Calculated results with some random noise added

Q: What does approximate HSE06 give for Si(Hf) diffusing via V(Hf) in charge state -4 in HfO2 (monoclinic)?
A: The energy barrier for diffusion (excluding formation) (along [1 -1 -1]) is 5.08 eV.